# Estimates from a network trained on simulations for real and hypothetical materials (not simulated directly)

ML-r²SCAN run on melt-quenched amorphous Fe60Si20B20 (remark: a learned potential made the glass) finished: density (d) = 6.56 g/cm3
ML-r²SCAN run on a-Fe30P28Co37B5 (remark: a learned potential made the glass) finished: density (d) = 7.19 g/cm3